Throughout this document, values are a machine-learned model's estimates of what the named functional would produce, not calculations or measurements. Some random noise has been added.

In estimated HSE06, the neutral complex binding energy associated with the Bi_Ge substitutional defect directly beside Ru on the Si sublattice in SiGe, ordered as zinc blende (the real alloy is random) is about 1.0 eV.
The entry for a pair of adjacent defects in SiGe (F-43m) comprising a single H interstitial and B occupying one Si site records the estimated HSE06 binding energy (separated minus paired, all defects neutral) as about 2.05 eV.
Estimated HSE06 | the Ba_Si substitutional defect with the H_i defect as its nearest neighbour in SiGe (F-43m) | neutral binding energy (referenced to the two isolated neutral defects, positive if pairing is favoured) | about 1.72 eV
For reference, the estimated HSE06 overall binding energy for the Sn3BiV cluster in silicon (remark: all defects neutral) is 3.9 eV.
Estimated neutral-interstitial binding energy for an interstitial S atom trapped by a vacancy decorated with two Te on adjacent substitutional sites in Si (Fd-3m) (estimated HSE06): about 2.9 eV.
When a pair of adjacent defects in silicon comprising Ge substituting for Si and Sr on a host lattice site (remark: all defects neutral) is treated with estimated HSE06, the defect-defect binding energy is about 0.1 eV.
For the 1NN complex of the Ag_i defect with La at a site normally held by Ge in SiGe (F-43m), estimated HSE06 gives the defect-pair binding energy (all species neutral, positive for attraction) as 2.4 eV.
Applied to a pair of adjacent defects in SiGe comprising the Zn-on-Ge substitution and one Co atom in an interstitial position, estimated HSE06 gives the binding energy (energy released when two neutral defects form a neutral pair) as 1.7 eV.
